Properties predicted by machine learning (not first-principles results):

formula & functional & interface energy per unit area [J m⁻²] \\
\hline
interface between Hf₅Si₃ and Si(001), with interfacial P & ML-r²SCAN & 0.8 \\
interface between Pd₃Sn and ZnO(0001̄) & ML-r²SCAN & 1.3 \\
interface between TiNi and AlGaN₂(0001) & ML-r²SCAN & -0.8 \\
interface between FeSn and 3C-SiC(001) & ML-r²SCAN & 2.3 \\
interface between V and diamond(001) & ML-r²SCAN & 2.5 \\
interface between NbIr and Ga₂AsP(001) & ML-r²SCAN & 0.9 \\
interface between Ni₃Sn₄ and N-terminated diamond(111) & ML-r²SCAN & 4.4 \\
interface between Ni and 6H-SiC(0001̄) & ML-r²SCAN & 1.1 \\
interface between HfGa₃ and Si(111), with interfacial Pt & ML-r²SCAN & 0.4 \\
AuGa2 on AlN(10-10) & ML-r²SCAN & 1.7 \\
interface between TiCr₂ and InAlP₂(001) & ML-r²SCAN & -0.1 \\
interface between ScP and BAs(110) & ML-r²SCAN & 1.1 \\
RhSn2 on O-terminated diamond(001) & ML-r²SCAN & -1.4 \\
interface between YRh₂ and In₂AsP(001) & ML-r²SCAN & -0.1 \\
interface between Rh₂Si and GaSb(001) & ML-r²SCAN & 0.8 \\
NbB2 on diamond(001) & ML-r²SCAN & 4.3 \\